ML-r²SCAN predicts that LiSr3RuO6 (space group R-3c) has a centroid of the phonon DOS of 297 1/cm.
ML-r²SCAN predicts that BaGeTeO6 (space group P-31c) has an average longitudinal optical (LO) phonon energy of 52.3 meV.
ML-r²SCAN predicts that Ta2OsAs2 (space group P4/mnc) has a CIELAB lightness L* of 76.7.
ML-r²SCAN predicts that ZrNi7As2 (space group I4/mmm) has an unscreened Drude ħω_p of 3.16 eV.
ML-r²SCAN predicts that MgSc2Ta3N6 (space group C2/m) has a CIELAB lightness L* of 81.4.
ML-r²SCAN predicts that Ca2MgGa3 (space group Cm) has a lowest plasma frequency ω_p of 2.82 eV.
ML-r²SCAN gives Pt9SnBi2 (space group P4/mmm) a resistivity–mean free path product along the best axis of 17.5 ×10⁻¹⁶ Ω m².
ML-r²SCAN predicts that Zr4InSn7 (space group I-4m2) has a reflectance (λ = 450 nm) of 55.7 %.
ML-r²SCAN+SOC gives Li3La2AcTe6 (space group C2/m) a spin-splitting energy ΔE (CB) of 0.0 meV.
ML-r²SCAN+rVV10 gives Y8AuHf3Te4 (space group R-3m) a largest principal plasma frequency of 2.13 eV.
ML-r²SCAN+rVV10 shifted to the HSE06 gap gives RbAg2VTe4 (space group Ama2) a maximum theoretical PV efficiency for a 0.5-micrometer-thick absorber (direct absorption only) of 25.1 %.
ML-r²SCAN predicts that a neutral vacancy on the zinc sublattice in MgZnCd2AsPO (space group P2_1/m) (Zn-rich chemical potentials) has a defect formation energy (no ionic relaxation) of 2.35 eV.
ML-r²SCAN predicts that Mg3GaNi4 (space group R-3m) (remark: probably metallic, and in good metals electrons carry most of the heat) has a minimum lattice contribution to the thermal conductivity of 1.13 W/(m K).
ML-r²SCAN predicts that HfV4Ga4P4 (space group Pnnm) has a vibrational Helmholtz energy A_vib at 1000 K of -306 meV per atom.
ML-r²SCAN+rVV10 gives germanium monosulfide (space group Pbcm) an energy offset between the first and second valence bands of 0.031 eV.
ML-r²SCAN gives La7LuGaAl7O24 (space group P1) a cohesive energy of 6.77 eV/atom.
ML-r²SCAN predicts that NaVF6 (space group P-1) has a m*_DOS,h of 17.2 m_e.
ML-HSE06+SOC gives aluminum antimonide/In0.8125Al0.1875As on GaSb(001) a predicted E_g(AlSb) of 1.46 eV.
ML-r²SCAN gives Ca2LaSbO6 (space group P2_1/c) a polaronic electron mass of 1.51 m_e.
ML-r²SCAN+rVV10 shifted to the HSE06 gap gives C16H28Br6MnN4 (space group P-1) a constringence of 33.6.
ML-r²SCAN+U predicts that SrMgNi(AsO4)2 (space group P-1) (for T = 300 K) has a thermal-conductivity-weighted median phonon lifetime of 5.8 ps.
ML-r²SCAN predicts that Er2Al2Ga3SiSn2 (space group P-4m2) has a lowest unscreened intraband plasma energy over electric-field directions of 3.72 eV.
ML-r²SCAN gives Ta4WGe3 (space group I4/mcm) an electronic density of states N(E_F) with SO coupling of 0.496 per eV per atom.
ML-DD-r²SCANH with spin-orbit coupling gives Mg2InTaN4 (space group Pmn21) a lowest direct band-to-band transition energy minus band gap in DD-r2SCANH of 0.135 eV.